# A fitted model's guesses for known or invented materials (not calculations)

* Np3Si3Te2Pt2O18 in P-1, (01-1) surface: ML-DFT (r2SCAN) ionization potential 5.70 eV
* triclinic Sn<sub>3</sub>Sc<sub>4</sub>O<sub>12</sub> in P-1, (011) surface: ML-DFT (r2SCAN) ionization potential 6.83 eV